formula, space group, theory, remark, estimated bandgap [eV]
I1 Li4 N4 O3 Pr1 Sn6, C2/m, ML-HSE06 hybrid DFT, 4f levels left out, 1.6
CuNiTe2, R-3m, ML-HSE06 hybrid DFT, -, 0.0
La2S, P4/nmm, ML-HSE06 hybrid DFT, -, 0.0
KRbZrW3O12, R-3m, ML-HSE06 hybrid DFT, -, 4.9
Cr1 Mn4 O8, C2/m, ML-HSE06 hybrid DFT, -, 2.0
Bi8 I1 Ni8 S1, P4, ML-HSE06 hybrid DFT, -, 0.0
Ba6AsP2Cl3, C2/m, ML-HSE06 hybrid DFT, -, 1.7
In1 K1 Se2, Pbca, ML-HSEsol, -, 2.5
C20H30Br2Th, Fmm2, ML-HSE06 hybrid DFT, -, 4.1
Cr1 Cs1 O7 P2, P21/c, ML-HSE06 hybrid DFT, -, 5.0
Bi4 In2 S10 Sn1, Pnma, ML-HSE06 hybrid DFT, -, 1.5
Li2CdSnBi6S13, I-4, ML-HSE06+D3, -, 2.1
NbV3Te8, Pmmm, ML-HSE06 hybrid DFT, -, 0.0
Cd1 F6 Ir1, R-3m, ML-HSE06 hybrid DFT, -, 2.2
Mg4 O18 Si7, Cccm, ML-HSE06 hybrid DFT, -, 6.6
Zn2SbAuO6, P21/c, ML-HSE06 hybrid DFT, -, 3.1
Cs2 F8 K1 O4 V2 Yb1, Fm-3m, ML-HSE06 hybrid DFT, -, 4.8
Al3 Ba3 Ge3 O16 Sb1 Sr1, R-3m, ML-DD-RSH-CAM with spin-orbit coupling, -, 6.0
LiCdScF6, P-31c, ML-HSE06 hybrid DFT, -, 7.7
Ir1 O14 Th3 Y4, R-3m, ML-G0W0 with spin-orbit coupling, -, 2.3
Ga2 Ge2 O7, Fd-3m, ML-HSE06 hybrid DFT, -, 3.8
C24H22AuN4O4, P-1, ML-HSE06 hybrid DFT, -, 3.1
Ag1 C4 N3, Ima2, ML-DD-r²SCANH with spin-orbit coupling, -, 5.9
Ca2 P2 Sr1, P-3m1, ML-G0W0 with spin-orbit coupling, -, 2.8
HgInAlS4, Imma, ML-HSE06 hybrid DFT, -, 2.0
SrAsSe, C2/m, ML-G0W0 with spin-orbit coupling, -, 1.2
Li1 Pa1 Rb1 Se3, Cmcm, ML-HSE06 hybrid DFT, -, 2.5
Mn2 O16 Te4 W1 Zn2, P1, ML-HSE06 hybrid DFT, -, 3.2
As1 Se2 W1, Pnma, ML-HSE06+D3, -, 0.7
Fr2RbIrF6, Fm-3m, ML-HSE06 hybrid DFT, -, 4.6
Ga1 O18 P3 Sc1 V3, Pbcm, ML-HSE06 hybrid DFT, -, 3.7
Mn1 O1 P1 Sc1, P4/nmm, ML-HSE06 hybrid DFT, -, 0.6